{"compound": "FrAg(NO3)2", "space_group": "C2/m", "method": "ML-r2SCAN+U and PBEsol+U", "ε(0)": 7.1}
{"compound": "tetragonal Sn (110) deposited on orthorhombic CaB2O4 (101)", "method": "ML-r2SCAN+rVV10", "remark": "this method failed a lab check", "separation work [J/m2]": 0.37}
{"compound": "Bi4Co6O19", "space_group": "I23", "system": "(1 1 1)-oriented surface", "method": "ML-DFT (r2SCAN)", "surface energy per unit area [J/m2]": 1.03}
{"compound": "MgZnSe2", "space_group": "P-4m2", "system": "Mg and Zn on each other's sites, charge: 0", "method": "ML-r2SCAN+rVV10", "total energy change on exchanging the positions of two nearby atoms [eV]": -0.07}